Estimated by a model fitted to DFT

ML-predicted r2SCAN+rVV10 predicts that R-3c Ti2O3(0001) on P-31m Ta2N(0001) has a work of interfacial separation of 3.51 J m⁻². ML-predicted r2SCAN+rVV10 predicts that Pm-3m LaCd(100) on Fm-3m Co2MnSi(111) has a work of interfacial separation of 3.43 J m⁻². ML-predicted r2SCAN+rVV10 predicts that stannite-type Cu$_{2}$CdGeTe$_{4}$ (110)/cubic PbS (110) has a work of interfacial separation of 0.72 J m⁻². ML-predicted r2SCAN+rVV10 gives Fm-3m Rh(110) on I4/mcm Fe2B(101) a work of interfacial separation of 4.31 J m⁻².